README: all listed values are machine-learned estimates of what the stated method would give and should not be cited as calculations or measurements. Some random noise has been added.

Here the defect-pair binding energy for Ge with substitutional vanadium on the Ge site sitting right next to a single vanadium interstitial (remark: all defects neutral) is given by surrogate HSE06 as 1.89 eV.
The table lists the surrogate HSE06 pairing energy (isolated neutral defects minus neutral pair, positive if bound) for the vanadium interstitial and a single Si atom replacing N on neighbouring sites in wurtzite AlN as 5.64 eV.
The surrogate HSE06 value of the defect binding energy (pair and separate parts all uncharged, positive means bound) for W at a site normally held by Ga paired with a vacant Ga site at nearest-neighbour distance in β-Ga2O3 is 4.28 eV.
At the surrogate r2SCAN level, the interfacial segregation energy (energy at the preferred interface site, taking the semiconductor interior as zero) for the Zn-on-Si substitution where Ca meets Si(001) (remark: an idealized interface) is -2.48 eV.
